# Properties predicted by machine learning for known or invented materials

compound; method; remark; unrelaxed work of separation [J m-2]
crystalline Ta3Lu on amorphous Al2O3; ML-r2SCAN; a learned potential made the glass; 3.83